Chapter 3 focuses on AsInS<sub>4</sub>, with an ML-estimated elastic constant C13 of 20 GPa. Chapter 3 focuses on Sr9Tb2Si4Sn15Ru4, with an ML-estimated elastic constant C13 of 32 GPa.